Approximate values: calculated results with some random noise added.

The solute segregation energy ΔE_seg referenced to a bulk-like site in Si for the Si₀.₇₅Ge₀.₂₅/Si(001) heterojunction with Ga on an interfacial Ge or Si site (1.69×10¹⁴ cm⁻²) (remark: the alloy is an ordered stand-in), according to approximate r2SCAN, is -0.2 eV.
For the bulk-to-interface segregation energy ΔE_seg (GaN bulk reference) for Al₀.₂₅Ga₀.₇₅N on (0001) GaN with As substitution for N at the interface (0.71×10¹⁴ cm⁻²), the approximate r2SCAN value is about -0.02 eV.
We consider Ge substituting for Ga or In at the In₀.₅Ga₀.₅P/GaAs(001) interface (1.56×10¹⁴ cm⁻²), for which the approximate r2SCAN bulk-to-interface segregation energy ΔE_seg (GaAs bulk reference) is 0.0 eV.
With approximate r2SCAN, the bulk-to-interface segregation energy ΔE_seg (Al₀.₅Ga₀.₅As bulk reference) for Mg substituting for Al or Ga at the Al₀.₅Ga₀.₅As/GaAs(001) interface (0.78×10¹⁴ cm⁻²) is about -0.11 eV.
The approximate r2SCAN prediction for the bulk-to-interface segregation energy ΔE_seg (GaAs bulk reference) of interfacial O_i in GaAs/Ge(001) (0.78×10¹⁴ cm⁻²) (remark: a nearly equal site gives another shift) is about -0.61 eV.
